Q: What does ML-DFT (r2SCAN) give for the (101) face of VHg6 in P4/mmm, No. 123?
A: The E_surf is 0.4 J/m².

Task: estimate the ML-DD-RSH-CAM result for interstitial K (K_{i}) in KPO3 (potassium metaphosphate) in P2_1/c, No. 14 (remark: further charges may be stable).
Answer: ε(+/0) − Ev 8.8 eV

Task: estimate the ML-rev-vdW-DF2 result for InNbO2F in P4/mmm.
Answer: enthalpy of formation -2.1 eV atom⁻¹

Task: estimate the ML-r²SCAN with HSE06 band edges result for TiNi2Ga on c-BN(110) (remark: this method failed a lab check).
Answer: Schottky barrier to the conduction band 3.0 eV

Task: estimate the ML-r²SCAN+U result for Y2Ni3P2O11 in Fmm2, No. 42 (remark: without LO-TO splitting).
Answer: maximum zone-center phonon frequency (no LO-TO splitting) 1066 cm⁻¹

Task: estimate the ML model of a dielectric-dependent hybrid + spin-orbit coupling result for the β-Al0.5In0.5GaO3/β-Al0.75In0.25GaO3 interface, coherently strained to (001)-oriented β-Al0.75Ga1.25O3 (remark: this method failed a lab check).
Answer: barrier height for electrons going from the first layer to the second layer 0.5 eV

Task: estimate the ML-r²SCAN+rVV10 with HSE06 band edges result for Ag (110) deposited on BaZrO3 (110), lattice match 2 (remark: this method failed a lab check).
Answer: Schottky barrier to the conduction band 1.2 eV

Task: estimate the ML-DFT (r2SCAN) result for a neutral Ti vacancy in Ti6VGa5 in P2/m (Ti-rich).
Answer: formation energy 1.4 eV

Task: estimate the ML-r²SCAN+rVV10 result for tetragonal MoO2 (101) on RbHoO2 (0001) (remark: this method failed a lab check).
Answer: ideal work of separation (W_sep) 0.4 J/m²

Task: estimate the ML-hybrid DFT (HSE06) result for Ga on the Ge site (Ga_{Ge}) in Ge7Si25 in P1, No. 1 (remark: further charges may be stable).
Answer: ε(0/−) − Ev 0.0 eV

Task: estimate the ML-DFT (r2SCAN) result for La2Er2In3Si in Fmm2, No. 42.
Answer: enthalpy of formation -0.7 eV atom⁻¹

Task: estimate the ML-r²SCAN on a learned potential's paths result for vacancy-mediated W self-diffusion in Ta3Ga2Pt2W3 in P-6m2, No. 187 (path: the easiest).
Answer: migration barrier 3.1 eV

Q: What does ML-hybrid DFT (HSE06) give for the (100) face of Cu3F8 in P2_1/c, No. 14 (from the bulk band edges)?
A: The VBM depth below vacuum is 10.3 eV.

Q: What does ML-hybrid DFT (HSE06) give for MgFe2OS2 in Pmmn?
A: The high-frequency dielectric constant is 6.3.

Q: What does ML-DFT (r2SCAN) give for Cs2S (caesium sulphide) in P6_3/mmc, No. 194?
A: The electronic part of the relative permittivity at the r²SCAN level is 4.0.

Task: estimate the ML-DFT (r2SCAN) result for ScAlIn16As18 in I-4m2, No. 119.
Answer: G 27 GPa

Task: estimate the ML-DFT (r2SCAN) result for Te in Cu at 900 K.
Answer: intergranular segregation free energy -0.9 eV

Q: What does ML-DFT (r2SCAN) give for glassy Si0.69Ti0.21Sr0.1O1.07N0.55 (remark: a learned potential made the glass)?
A: The energy of formation per atom is -2.3 eV atom⁻¹.

Q: What does ML-DFT (r2SCAN) give for the (110) face of Y5ZrPt6 in Immm, No. 71?
A: The E_ads(H) from r2SCAN is -0.6 eV.

Task: estimate the ML-DFT (r2SCAN) result for Ta and Cs on each other's sites in CsTaTeO₆ in Imma (charge: 0).
Answer: energy required to interchange two atoms on nearby lattice sites 6.6 eV

Task: estimate the ML-r²SCAN+rVV10 result for amorphous Sb21Hf7Se63Nb9 (remark: a learned potential made the glass).
Answer: mass density 5.4 g cm⁻³

Q: What does ML-r²SCAN with HSE06's shift give for glassy B0.57Mg0.43O0.62N0.45 (remark: a learned potential made the glass; this method failed a lab check)?
A: The estimated E_Tauc is 5.0 eV.

Task: estimate the ML-r²SCAN+rVV10 on a learned potential's paths result for diffusion of interstitial Bi in BiAs (bismuth arsenide) in F-43m, No. 216 (ion charge: 3, path: the easiest).
Answer: migration barrier 0.3 eV

Q: What does ML-r²SCAN with HSE06 band edges give for a vacancy on the Si sublattice (V_{Si}) in Ti2Pt2AgSi in Pm, No. 6 (remark: further charges may be stable)?
A: The ε(0/−) − Ev is 0.6 eV.